Surrogate-model predictions

surrogate HSE06 predicts that a single H interstitial adjacent to W on the Hf sublattice in HfO2 in Pca21 has a complex binding energy, W_Hf(-3) + H_i(-1) → W_Hf–H_i(-4) of 0.14 eV. estimated HSE06 gives a Se_O substitution next to Sr replacing a Ga atom in β-Ga2O3 a stabilization energy of the pair in Se_O(0) + Sr_Ga(-1) → Se_O–Sr_Ga(-1) of -0.07 eV. ML-predicted HSE06 gives Cl in place of one C atom paired with N replacing a C atom in 3C-SiC in F-43m a stabilization energy of the pair in Cl_C(+1) + N_C(+1) + 2 e⁻ → Cl_C–N_C(0) of 0.19 eV. ML-predicted HSE06 gives the Cl_O-Fe_i pair in sapphire (Al2O3) a E_B (neutral) of 0.67 eV. ML-predicted HSE06 predicts that the Cu_i defect in the first coordination shell of Pt occupying one Si site in diamond cubic Si in Fd-3m has an energy released by the reaction Pt_Si(-1) + Cu_i(0) → Pt_Si–Cu_i(-1) of 1.05 eV. ML-predicted HSE06 predicts that an interstitial O atom paired with In substituting for Ga at nearest-neighbour distance in wurtzite GaN has a pair binding energy at total charge -2 of 0.16 eV.